Surrogate-model predictions for real and hypothetical materials:

Compound & Space group & Method & G [GPa] \\
\hline
Na2LiWS6 & #148 & ML-r2SCAN & 12.1 \\
Sr6Ca4Al2Cu5Si9 & #69 & ML-r2SCAN+rVV10 & 38.1 \\
Ce2HSe2F & P-6m2 & ML-r2SCAN & 40.8 \\
Ce2Nb5Ge6N6 & I4/mmm & ML-PBEsol & 98 \\